ML-r²SCAN gives the (0001) surface of Hf5Al3N (space group P63/mcm) a surface energy γ of 2.11 J m⁻².
ML-r2SCAN+rVV10 predicts that the (110) ZrMgCs$_2$Te$_4$ surface (space group #15) has a surface energy γ of 0.24 J m⁻².
ML-r2SCAN+rVV10 gives the (100) IrAsSe$_4$ surface (space group #12) a surface energy γ of 0.21 J m⁻².
ML-r²SCAN gives the (11$\bar{2}$0) SnPt$_8$ surface (space group #162) a surface energy γ of 1.64 J m⁻².